Values estimated by a neural network for materials that may not exist.

ML-DFT-r2SCAN run on amorphous Ta50La24Zr20Ti6 oxide (remark: a learned potential made the glass) finished: static dielectric constant = 21
ML-DFT-r2SCAN run on SrAu3As2 in C2/m finished: plasma frequency = 2.9 eV
ML-DFT-r2SCAN run on ordered Mg₁.₅Cd₀.₅Au in P-3m1 finished: formation energy = -0.5 eV/atom
ML-DFT-r2SCAN run on CaHPO₃·H₂O in P2₁/c finished: electronic permittivity = 2.5